Note: every value here is a machine-learned estimate of the named method's result; none was calculated or measured. Some random noise has been added.

Applied to the Be(0001)/MgF2(101) (rutile structure) interface with zirconium impurities at 1.1e15 cm⁻² (remark: this method failed a lab check: a work of adhesion's change between two substrates), estimated r2SCAN+rVV10 gives the relaxed separation energy per unit area as 0.9 J/m^2.
For a film of Co(0001) on Al-terminated V2AlC(0001) (211 MAX structure) with manganese at a dose of 9.9e14 cm^-2 at the interface (remark: this method has passed no lab check, and failed one on pairs that react), estimated r2SCAN+rVV10 gives the work of separation after relaxation as about 3.4 J/m^2.
Result for OsO2(101) (rutile structure) covered first with boron impurities at 1.0e15 cm⁻² and then with Ag(111) (remark: not checked against measurements), estimated r2SCAN meta-GGA level, work of separation (relaxed, with the impurity staying on whichever surface gives the lower energy): 0.59 J/m^2.
For the relaxed separation work of Ir(111) on Nb2O5(110) (B-type pentoxide structure) with oxygen at 1/4 monolayer coverage trapped beneath the film (remark: not checked against measurements), estimated r2SCAN meta-GGA yields about 0.2 J/m^2.
If you need the work of adhesion (energy per area to part the interface into relaxed surfaces, leaving the impurity where the energy is lower) for the Na(110)/TaN-terminated TaN(0001) (ε-TaN structure) boundary decorated with chlorine at an areal density of 2.1 nm^-2 (remark: not checked against measurements), estimated r2SCAN meta-GGA gives about 1.77 J/m^2.
